Estimated by a model fitted to DFT

ML-estimated HSE06 run on SiC in P63mc, Ni on interstitial sites carrying total charge +2, 4H finished: energy barrier for diffusion (excluding formation) = 2.32 eV
ML-predicted HSE06 run on α-quartz SiO2, Mg on Si's site next to a vacancy of Si finished: charge-conserving binding energy for Mg_Si(-2) + v_Si(-3) → Mg_Si–v_Si(-5) = -2.24 eV
estimated HSE06 run on hafnon, HfSiO4, F occupying one O site and Sc substituting for Si side by side (remark: shallow levels aren't counted) finished: ε(+2/+1) above the valence band maximum = 0.01 eV
ML-estimated HSE06 run on β-Ga2O3, nearest-neighbour configuration of one Li atom in place of a host Ga atom and the K interstitial finished: binding energy for Li_Ga(+1) + K_i(+1) → Li_Ga–K_i(+2) = 0.46 eV
ML-HSE06 run on tetragonal SrTiO3 in I4/mcm, Zn replacing a Ti atom next to a vacant Ti site (remark: shallow levels aren't counted) finished: 0/-2 thermodynamic level (from VBM) = 0.98 eV
ML-estimated HSE06 run on wurtzite GaN in P63mc, O on N's site next to interstitial Ga (remark: shallow levels aren't counted) finished: +4/+2 charge-state transition energy above the VBM = 1.2 eV
surrogate HSE06 run on diamond cubic Si in Fd-3m, Pd on Si's site next to interstitial Cu (remark: shallow levels aren't counted) finished: thermodynamic charge transition level (0/-1) from the valence band = 0.85 eV
ML-estimated HSE06 run on wurtzite ZnO, Y substituting for Zn as a nearest neighbour of La at a site normally held by Zn finished: binding energy for all-neutral constituents = -0.39 eV
surrogate HSE06 run on rutile GeO2 in P42/mnm, Ni at an interstitial site paired with substitutional Nb on the Ge site at nearest-neighbour distance (remark: shallow levels aren't counted) finished: transition level below conduction band (+2/+1) = 1.26 eV
ML-estimated r2SCAN run on Mo in Im-3m, Hf_Mo–V_Mo complex, bcc finished: diffusion barrier = 1.62 eV
ML-HSE06 run on zinc-blende BAs, O on the As sublattice and a single Li interstitial side by side finished: charge-conserving binding energy for O_As(0) + Li_i(+1) → O_As–Li_i(+1) = 0.63 eV
ML-HSE06 run on wurtzite AlN, nearest-neighbor pair of interstitial oxygen and substitutional lithium on the aluminum sublattice finished: binding energy (positive if they attract) (between neutral defects) = 1.67 eV
estimated HSE06 run on bixbyite Y2O3, Li on Y's site next to Si on Y's site (remark: shallow levels aren't counted) finished: (+2/+1) level measured from the valence band maximum = 0.63 eV
ML-predicted HSE06 run on cubic GaAs, As_Ga-Li_i complex finished: pair binding energy (As_Ga(0) + Li_i(+1) → As_Ga–Li_i(+1)) = 0.32 eV
ML-HSE06 run on Si2N2O in Cmc21, Zr migration by the interstitial mechanism, orthorhombic, charge 0 finished: rate-limiting migration barrier = 1.03 eV
surrogate HSE06 run on anatase TiO2, complex of aluminum on the titanium site and tin in place of one titanium atom finished: pair binding energy at total charge +1 = 0.18 eV